formula	symmetry	case	method	remark	result
CaRuIn4	Pmma	-	ML-DFT-r2SCAN	-	Drude plasma energy ħΩ_p 3.54 eV
SrBa2Te2	P4/mbm, No. 127	-	ML-r²SCAN+rVV10	-	estimated electronic band gap 0.00 eV
interface between Ti0.8Sc0.2O1.9 and 1L WSe2	-	-	ML-r²SCAN with hybrid band edges	a learned potential made the glass; this method failed a lab check	conduction band offset (CBO, Ti0.8Sc0.2O1.9 minus WSe2) -0.11 eV
P2IrPdPt	R-3m, No. 166	-	ML-DFT-HSE06	-	estimated electronic band gap 0.00 eV
Bi0.5La0.5InO3/BaSn0.25Hf0.75O3, pseudomorphic on NdAlO3(001)	-	-	an ML model of a dielectric-dependent hybrid with spin–orbit coupling	this method failed a lab check	valence band offset (La0.5Bi0.5InO3 relative to BaHf0.75Sn0.25O3) 1.34 eV
Al3GaSb4	P-43m	Al migration by the vacancy mechanism, charge: 3, path: the easiest	ML-r²SCAN+rVV10 on a learned potential's paths	-	migration energy 1.66 eV
PaLiKTe3	Cmcm, No. 63	-	ML-r²SCAN and r²SCAN+rVV10	-	ε(0) 11.5
NaMnSe2O8	C2/c, No. 15	-	ML-DFT-HSE06	-	high-frequency relative permittivity 3.01
Cu3Au(111) contact to 1L TiS3	-	-	ML-r²SCAN+rVV10	-	unrelaxed W_sep 1.04 J/m²
melt-quenched amorphous germanium-phosphorus-tellurium (12 at.% Ge, 3 at.% P and 85 at.% Te)	-	-	ML-r²SCAN+rVV10	a learned potential made the glass	material density 5.50 g cm⁻³
Pt(110) contact to 1L SnSe	-	-	ML-r²SCAN+rVV10	-	unrelaxed W_sep 3.30 J/m²
Au12As11Fr12WSe36	Cm, No. 8	-	ML-DFT-HSE06	-	estimated electronic band gap 1.12 eV